Properties predicted by machine learning (not first-principles results).

ML-r²SCAN+rVV10 with HSE06 band edges gives the cubic Mo3Ge(111)/orthorhombic Ca2Al2O5(110) interface (remark: this method failed a lab check) an electron barrier of 2.25 eV.

ML-r²SCAN+rVV10 with HSE06 band edges predicts that the cubic ZrRu(100)/hexagonal GaN(11-20) interface (remark: this method failed a lab check) has an electron barrier of 1.08 eV.

ML-r²SCAN+rVV10 with HSE06 band edges gives I41/amd Sn(110) on Pmc21 AlGaN2(010) [wurtzite (10-10)] (remark: this method failed a lab check) an electron barrier of 1.91 eV.

ML-r²SCAN+rVV10 with HSE06 band edges predicts that the cubic Co2FeAl(110)/monoclinic ScAl3N4(010) [wurtzite (11-20)] interface (remark: this method failed a lab check) has an electron barrier of 2.46 eV.

ML-r²SCAN+rVV10 with HSE06 band edges predicts that the monoclinic NbTe2(20-1)/cubic SrF2(111) interface (remark: this method failed a lab check) has an electron barrier of 4.66 eV.

ML-r²SCAN+rVV10 with HSE06 band edges gives the orthorhombic YSi(010)/cubic SrN2O6(100) interface (remark: this method failed a lab check) an electron barrier of 0.74 eV.

ML-r²SCAN+rVV10 with HSE06 band edges gives Im-3m Ta(110) on P63cm YInO3(11-20) (remark: this method failed a lab check) an electron barrier of 0.05 eV.

ML-r²SCAN+rVV10 with HSE06 band edges predicts that Pm-3m YPd3(110) on Fm-3m CaF2(111) (remark: this method failed a lab check) has an electron barrier of 2.80 eV.

ML-r²SCAN+rVV10 with HSE06 band edges predicts that the cubic Ni(110)/tetragonal Ag2BaGeS4(100) interface (remark: this method failed a lab check) has an electron barrier of 1.18 eV.

ML-r²SCAN+rVV10 with HSE06 band edges gives P63/mmc Ta2GaC(0001) on P42/mnm ZnSb2O6(100) (remark: this method failed a lab check) an electron barrier of -0.57 eV.

ML-r²SCAN+rVV10 with HSE06 band edges gives the hexagonal WC(10-10)/cubic Pr2O3(100) interface (remark: this method failed a lab check; 4f levels left out) an electron barrier of 2.60 eV.

ML-r²SCAN+rVV10 with HSE06 band edges predicts that R-3c Ni3C(01-12) on P21/c ZrO2(110) (remark: this method failed a lab check) has an electron barrier of 1.73 eV.